# Machine-learning estimates

Crystal & Symmetry & Method & Cohesive energy [eV/atom] \\
\hline
Bi8Pd3La4 & P-4m2 & ML-r2SCAN+rVV10 & 4.2 \\
Sn2IrRuHf4 & P-6m2 & ML-r2SCAN & 6.3 \\
C13H13LiO5 & Pc & ML-r2SCAN+rVV10 & 5.0 \\
V2CaRa3O9 & P-3m1 & ML-r2SCAN & 5.7 \\
GaScAs & Pnma & ML-r2SCAN+rVV10 & 4.4 \\
Sc4PdZn3 & Im-3m & ML-r2SCAN & 3.6 \\
SnAlBS4 & P21 & ML-r2SCAN+rVV10 & 4.4 \\
Au3Ac4Te & Amm2 & ML-r2SCAN & 4.4 \\
AgNbPS4 & P4122 & ML-r2SCAN+rVV10 & 4.3 \\
Al3BiSrO7 & Cmm2 & ML-r2SCAN & 5.8 \\
RhTiSb4 & P21/c & ML-r2SCAN & 3.8 \\
Gd3Zn2Si3O11N & F222 & ML-r2SCAN & 6.2 \\